A fitted model's guesses (not simulated directly)

With ML-r2SCAN, we obtain for MgTiNi2Sb2 (I-42d, #122) (remark: without LO-TO splitting) a maximum zone-center phonon frequency (no LO-TO splitting) of 281 cm^-1. Calculations on CaNaFeF6 (P42nm, #102) with ML-r²SCAN+U (remark: without LO-TO splitting) yield a maximum zone-center phonon frequency (no LO-TO splitting) of 561 cm^-1. With ML-r2SCAN, we obtain for Zn2ZrF8 (P321, #150) (remark: without LO-TO splitting) a maximum zone-center phonon frequency (no LO-TO splitting) of 600 cm^-1. With ML-r2SCAN, we obtain for SrMnAsF (P4/nmm, #129) (remark: without LO-TO splitting) a maximum zone-center phonon frequency (no LO-TO splitting) of 290 cm^-1. Calculations on Cu2SnSiSe4 (P3121, #152) with ML-r²SCANh (remark: without LO-TO splitting) yield a maximum zone-center phonon frequency (no LO-TO splitting) of 428 cm^-1. Calculations on Hf2GeO6 (P-31m, #162) with ML-r²SCANh (remark: without LO-TO splitting) yield a maximum zone-center phonon frequency (no LO-TO splitting) of 730 cm^-1. Calculations on Rb4GeSiS6 (Cm, #8) with ML-r²SCAN+rVV10 (remark: without LO-TO splitting) yield a maximum zone-center phonon frequency (no LO-TO splitting) of 548 cm^-1. With ML-r2SCAN, we obtain for AgIrHfS4 (Imma) (remark: without LO-TO splitting) a maximum zone-center phonon frequency (no LO-TO splitting) of 392 cm^-1. With ML-r2SCAN, we obtain for Sc12FeCu4Ni12Pt3 (P2221, #17) (remark: without LO-TO splitting) a maximum zone-center phonon frequency (no LO-TO splitting) of 305 cm^-1. Calculations on Ca3CuO4 (Cmmm) with ML-r2SCAN (remark: without LO-TO splitting) yield a maximum zone-center phonon frequency (no LO-TO splitting) of 538 cm^-1. With ML-r2SCAN, we obtain for Ba3HgIr2O9 (P4/mmm, #123) (remark: without LO-TO splitting) a maximum zone-center phonon frequency (no LO-TO splitting) of 709 cm^-1. With ML-HSE06, we obtain for BaNiO2 (P4/m, #83) (remark: without LO-TO splitting) a maximum zone-center phonon frequency (no LO-TO splitting) of 625 cm^-1. With ML-HSEsol, we obtain for Rb10Se4S (I4/m, #87) (remark: without LO-TO splitting) a maximum zone-center phonon frequency (no LO-TO splitting) of 155 cm^-1. With ML-r²SCAN+rVV10, we obtain for Ag2CdZn3Ga2S8 (P1, #1) (remark: without LO-TO splitting) a maximum zone-center phonon frequency (no LO-TO splitting) of 361 cm^-1. With ML-HSE06, we obtain for Gd3HfIn7O17 (C2/m, #12) (remark: without LO-TO splitting) a maximum zone-center phonon frequency (no LO-TO splitting) of 690 cm^-1. Calculations on Na2AgNbS4 (Fddd, #70) with ML-r²SCAN+rVV10 (remark: without LO-TO splitting) yield a maximum zone-center phonon frequency (no LO-TO splitting) of 438 cm^-1.